Predictions of a model fitted to DFT for known or invented materials (not first-principles results)

amorphous hafnium magnesium oxynitride (Mg/(Hf+Mg) = 0.31, N/(N+O) = 0.15) | ML-r2SCAN+rVV10 (remark: a learned potential made the glass) | Young's modulus 148 GPa
CdAl₂S₄(010) surface (space group Cccm, no. 66) | ML-r2SCAN | ionization energy 6.67 eV
ZnTe–MgS₀.₃₁₂₅Te₀.₆₈₇₅ heterointerface grown on CdSe₀.₈₁₂₅Te₀.₁₈₇₅(110) | ML-HSE06 + SOC (remark: this method failed a lab check) | electron barrier from the first layer into the second 0.07 eV
bilayer Cd3AsSe4I | ML-r2SCAN+rVV10 (remark: this method failed a lab check) | work of separation 0.286 J/m²
amorphous Ni₀.₅₄Sn₀.₄₆ | ML-r2SCAN (remark: a learned potential made the glass) | density 8.23 g/cm³
CsSbP₂O₇ (space group C2, no. 5) | ML-r2SCAN | static dielectric constant 12.9
Cu2MnTe2 (space group P2/c) | ML-r2SCAN+rVV10 | estimated band gap 0.59 eV
amorphous In₀.₇₂Al₀.₁₁Ga₀.₀₉Zn₀.₀₈O₁.₄₆ | ML-r2SCAN (remark: a learned potential made the glass) | static dielectric constant 14.9
crystalline NbScN₂ on an amorphous Al₂O₃ substrate, with 2 interfacial O atoms per nm² | ML-r2SCAN (remark: a learned potential made the glass) | unrelaxed work of separation 3.24 J/m²
double perovskite Ba₂SmSbO₆, vacant Sb site | ML-HSE06 (remark: further charges may be stable; 4f levels left out) | transition level above valence band (0/-1) 1.77 eV
amorphous Y75Lu15B10 oxide | ML-r2SCAN with HSE06's shift (remark: a learned potential made the glass; this method failed a lab check) | estimated Tauc gap 5.28 eV
MgF₂ (space group Fm3̄m, no. 225), interstitial F, under the most favorable growth conditions for the defect | ML-r2SCAN with HSE06 band edges (remark: further charges may be stable) | formation energy with Fermi level in mid gap 0.58 eV
TiN(100) (Fm3̄m)/KO(010) (Cmce) | ML-r2SCAN+rVV10 with HSE06 band edges (remark: this method failed a lab check) | electron barrier 1.04 eV
monolayer h-BN contacted by Sb(0001) | ML-r2SCAN+rVV10 with HSE06 band edges (remark: this method failed a lab check) | electron barrier 3.09 eV
P42/mnm SnO2(110) on R-3m Al4C3(0001) | ML-r2SCAN+rVV10 (remark: this method failed a lab check) | work of separation 1.17 J/m²
Ca₃MgIn₂ (space group Cmmm, no. 65) | ML-r2SCAN | estimated band gap 0.00 eV